Within ML-DFT-r2SCAN, Ca₃Pt/silica (remark: a learned potential made the glass) is found to have an unrelaxed work of separation of 2.49 J/m^2.
crystalline Mo₃AlC₄/hafnium silicate, with 4.5 O/nm² at the interface was studied in ML-DFT-r2SCAN (remark: a learned potential made the glass), where its unrelaxed work of separation equals 1.78 J/m^2.
Within ML-DFT-r2SCAN, crystalline WZrN2 on amorphous ZrO2 (remark: a learned potential made the glass) is found to have an unrelaxed work of separation of 1.66 J/m^2.
Within ML-DFT-r2SCAN, TiV on amorphous HfO2 with 7 O/nm² between them (remark: a learned potential made the glass) is found to have an unrelaxed work of separation of 3.33 J/m^2.
Within ML-DFT-r2SCAN, crystalline Ti₃V/alumina (remark: a learned potential made the glass) is found to have an unrelaxed work of separation of 4.33 J/m^2.
Bi3Ir on amorphous ZrO2 was studied in ML-DFT-r2SCAN (remark: a learned potential made the glass), where its unrelaxed work of separation equals 0.13 J/m^2.
Within ML-DFT-r2SCAN, AlY/hafnium oxide (remark: a learned potential made the glass) is found to have an unrelaxed work of separation of 3.04 J/m^2.
Sc₃Co/alumina was studied in ML-DFT-r2SCAN (remark: a learned potential made the glass), where its unrelaxed work of separation equals 3.80 J/m^2.
Within ML-DFT-r2SCAN, crystalline Ti₃ZrCo₄/alumina (remark: a learned potential made the glass) is found to have an unrelaxed work of separation of 3.25 J/m^2.
Within ML-DFT-r2SCAN, crystalline Ti₃TaN₄/hafnium oxide, with 4.5 O/nm² at the interface (remark: a learned potential made the glass) is found to have an unrelaxed work of separation of 4.66 J/m^2.
Within ML-DFT-r2SCAN, Ba3Pt on amorphous SiO2 (remark: a learned potential made the glass) is found to have an unrelaxed work of separation of 2.36 J/m^2.
Within ML-DFT-r2SCAN, crystalline RuW/zirconia, with 4.5 O/nm² at the interface (remark: a learned potential made the glass) is found to have an unrelaxed work of separation of 3.00 J/m^2.
Within ML-DFT-r2SCAN, crystalline Mo on amorphous HfSiO4 with 4.5 O/nm² between them (remark: a learned potential made the glass) is found to have an unrelaxed work of separation of 1.33 J/m^2.
Within ML-DFT-r2SCAN, AuTi/silica (remark: a learned potential made the glass) is found to have an unrelaxed work of separation of 1.14 J/m^2.
Within ML-DFT-r2SCAN, crystalline palladium/alumina (remark: a learned potential made the glass) is found to have an unrelaxed work of separation of 0.98 J/m^2.
Within ML-DFT-r2SCAN, crystalline AuNb/zirconia, with 2 O/nm² at the interface (remark: a learned potential made the glass) is found to have an unrelaxed work of separation of 3.33 J/m^2.
Within ML-DFT-r2SCAN, Be₃Zr/silica (remark: a learned potential made the glass) is found to have an unrelaxed work of separation of 2.56 J/m^2.
LuV/zirconia, with 7 O/nm² at the interface was studied in ML-DFT-r2SCAN (remark: a learned potential made the glass), where its unrelaxed work of separation equals 3.89 J/m^2.
crystalline iridium mononitride/hafnium oxide, with 7 O/nm² at the interface was studied in ML-DFT-r2SCAN (remark: a learned potential made the glass), where its unrelaxed work of separation equals 2.90 J/m^2.
crystalline AuMo/hafnium oxide, with 4.5 O/nm² at the interface was studied in ML-DFT-r2SCAN (remark: a learned potential made the glass), where its unrelaxed work of separation equals 2.58 J/m^2.
Ni₃Pt/alumina was studied in ML-DFT-r2SCAN (remark: a learned potential made the glass), where its unrelaxed work of separation equals 1.54 J/m^2.
Sn₃Ru/zirconia was studied in ML-DFT-r2SCAN (remark: a learned potential made the glass), where its unrelaxed work of separation equals 0.35 J/m^2.
Within ML-DFT-r2SCAN, CoPt/hafnium silicate (remark: a learned potential made the glass) is found to have an unrelaxed work of separation of 0.94 J/m^2.
CoPt/hafnium oxide was studied in ML-DFT-r2SCAN (remark: a learned potential made the glass), where its unrelaxed work of separation equals 1.79 J/m^2.